Machine-learning estimates for materials that may not exist.

With ML-r2SCAN+U, we obtain for trigonal Cd₂NiO₃ [P3̄m1, #164] (remark: without LO-TO splitting) a highest Γ-point phonon frequency of 485 cm^-1. Calculations on orthorhombic Gd₂HfO₅ [Cmcm, #63] with ML-PBE0 (remark: without LO-TO splitting) yield a highest Γ-point phonon frequency of 703 cm^-1. With ML-r2SCAN, we obtain for orthorhombic Mg₈Si₃B₄₉ [Imma, #74] (remark: without LO-TO splitting) a highest Γ-point phonon frequency of 1117 cm^-1. Calculations on rhombohedral ScC₃Bi₄ [R3̄m, #166] with ML-r2SCAN (remark: without LO-TO splitting) yield a highest Γ-point phonon frequency of 953 cm^-1. Calculations on La4Ni3O8 [P61] with ML-PBEsol+U (remark: without LO-TO splitting) yield a highest Γ-point phonon frequency of 593 cm^-1. With ML-r2SCAN, we obtain for monoclinic EuMn₂S₃O₁₂ [P2/m, #10] (remark: without LO-TO splitting) a highest Γ-point phonon frequency of 1220 cm^-1. Calculations on triclinic Rb₂NbS₃ [P1̄, #2] with ML-r2SCAN+rVV10 (remark: without LO-TO splitting) yield a highest Γ-point phonon frequency of 468 cm^-1. With ML-r2SCAN+rVV10, we obtain for orthorhombic HgCd₃Se₄ [Pmn2₁, #31] (remark: without LO-TO splitting) a highest Γ-point phonon frequency of 194 cm^-1. With ML-r2SCAN+rVV10, we obtain for Ba2ZnSnS5 [Cmc21] (remark: without LO-TO splitting) a highest Γ-point phonon frequency of 352 cm^-1. Calculations on Ba2FeCrO5 [Ima2] with ML-r2SCAN+U (remark: without LO-TO splitting) yield a highest Γ-point phonon frequency of 731 cm^-1. With ML-r2SCAN+U+rVV10, we obtain for hexagonal Rb₃Au₂Cl₉ [P6₃/mmc, #194] (remark: without LO-TO splitting) a highest Γ-point phonon frequency of 354 cm^-1. With ML-r2SCAN, we obtain for monoclinic Cu₅F₈ [C2/m, #12] (remark: without LO-TO splitting) a highest Γ-point phonon frequency of 503 cm^-1. Calculations on Ba3CoRu2O9 [P63/mmc] with ML-r2SCAN+U (remark: without LO-TO splitting) yield a highest Γ-point phonon frequency of 745 cm^-1. With ML-r2SCAN+U, we obtain for orthorhombic FeGd₂TeS₈ [Cmmm, #65] (remark: without LO-TO splitting) a highest Γ-point phonon frequency of 415 cm^-1. With ML-r2SCAN, we obtain for RbBaGeSbO6 [P-1] (remark: without LO-TO splitting) a highest Γ-point phonon frequency of 820 cm^-1. With ML-r2SCAN, we obtain for triclinic CrW₂TeO₁₂ [P1, #1] (remark: without LO-TO splitting) a highest Γ-point phonon frequency of 1026 cm^-1. Calculations on rhombohedral AgPbCl₃ [R3c, #161] with ML-r2SCAN+rVV10 (remark: without LO-TO splitting) yield a highest Γ-point phonon frequency of 228 cm^-1. Calculations on hexagonal Sr₅Ge₃ [P6₃/mcm, #193] with ML-r2SCAN (remark: without LO-TO splitting) yield a highest Γ-point phonon frequency of 180 cm^-1. With ML-r2SCAN+U, we obtain for Na2MnU3O11 [R-3c] (remark: without LO-TO splitting) a highest Γ-point phonon frequency of 796 cm^-1. Calculations on orthorhombic BaCuYSeS₂ [Cmcm, #63] with ML-r2SCAN (remark: without LO-TO splitting) yield a highest Γ-point phonon frequency of 279 cm^-1. Calculations on SrCaP2O7 [P212121] with ML-r2SCAN (remark: without LO-TO splitting) yield a highest Γ-point phonon frequency of 1190 cm^-1. With ML-r2SCAN, we obtain for triclinic In₈W(PF₆)₇F₆ [P1̄, #2] (remark: without LO-TO splitting) a highest Γ-point phonon frequency of 920 cm^-1. With ML-r2SCAN, we obtain for TiGe [Cmcm] (remark: without LO-TO splitting) a highest Γ-point phonon frequency of 309 cm^-1. Calculations on tetragonal CsLiUF₈ [I4̄, #82] with ML-r2SCAN (remark: without LO-TO splitting) yield a highest Γ-point phonon frequency of 638 cm^-1. With ML-r2SCAN, we obtain for orthorhombic CaSc₃O₂N₂ [Cmmm, #65] (remark: without LO-TO splitting) a highest Γ-point phonon frequency of 611 cm^-1. With ML-r2SCAN, we obtain for orthorhombic LiSCN [Pnma, #62] (remark: without LO-TO splitting) a highest Γ-point phonon frequency of 2174 cm^-1. With ML-r2SCAN, we obtain for orthorhombic HoSc₃Ga₄Pd₄ [Pbcn, #60] (remark: without LO-TO splitting) a highest Γ-point phonon frequency of 263 cm^-1. With ML-r2SCAN, we obtain for BaNb2O6 [P-31m] (remark: without LO-TO splitting) a highest Γ-point phonon frequency of 733 cm^-1. With ML-r2SCAN, we obtain for orthorhombic Zr(CN₂)₂ [Pbcn, #60] (remark: without LO-TO splitting) a highest Γ-point phonon frequency of 2298 cm^-1. With ML-r2SCAN, we obtain for orthorhombic SrZn₂(BO₃)₂ [P2₁2₁2₁, #19] (remark: without LO-TO splitting) a highest Γ-point phonon frequency of 1343 cm^-1. With ML-r2SCAN+U, we obtain for Ce(CO3)F [P-62c] (remark: without LO-TO splitting) a highest Γ-point phonon frequency of 1522 cm^-1. With ML-r2SCAN+rVV10, we obtain for rhombohedral KDySe₂ [R3̄m, #166] (remark: without LO-TO splitting) a highest Γ-point phonon frequency of 186 cm^-1.